ML estimates for materials that may not exist (not calculations)

* BiS2 (bismuth disulfide) (space group C2/m, no. 12): ML-r²SCAN+rVV10 Debye temperature from the mean phonon frequency 334 K
* Sr2SiCI2 (space group P2/m, no. 10): ML-r2SCAN meta-GGA Debye temperature from the mean phonon frequency 371 K
* LiK3Ru2O6 (space group C2/m, no. 12): ML-r2SCAN meta-GGA Debye temperature from the mean phonon frequency 585 K
* RbLiSe2O7 (space group P21/m, no. 11): ML-r2SCAN meta-GGA Debye temperature from the mean phonon frequency 725 K
* RbInSe2 (rubidium indium diselenide) (space group I-42d, no. 122): ML-r²SCAN+rVV10 Debye temperature from the mean phonon frequency 215 K
* Ba2Sn2RuH8 (space group C2/c, no. 15): ML-r2SCAN meta-GGA Debye temperature from the mean phonon frequency 1300 K
* AuGa4 (space group Ccce, no. 68): ML-r2SCAN meta-GGA Debye temperature from the mean phonon frequency 218 K
* Nb2Si5Po6S (space group P-31m, no. 162): ML-r²SCAN+rVV10 Debye temperature from the mean phonon frequency 351 K
* Pb2CdPuO6 (space group P212121, no. 19): ML-r²SCAN+U Debye temperature from the mean phonon frequency 490 K
* K2AuSb (space group Cmcm): ML-r²SCAN+rVV10 Debye temperature from the mean phonon frequency 176 K
* Co2FeAsO6 (space group P1, no. 1): ML-r²SCAN+U Debye temperature from the mean phonon frequency 720 K
* Cr2SeTe3 (space group P3m1, no. 156): ML-r²SCAN+rVV10 Debye temperature from the mean phonon frequency 287 K
* monoclinic bismuth chromite: ML-r²SCAN+U Debye temperature from the mean phonon frequency 632 K
* Cd3(BO3)2 (cadmium orthoborate) (space group R-3c, no. 167): ML-r²SCAN+rVV10 Debye temperature from the mean phonon frequency 875 K
* Th2Ta7Hg12Mo (space group C2/m, no. 12): ML-r2SCAN meta-GGA Debye temperature from the mean phonon frequency 185 K
* WSnO4 (space group I-4m2, no. 119): ML-r²SCAN+U Debye temperature from the mean phonon frequency 646 K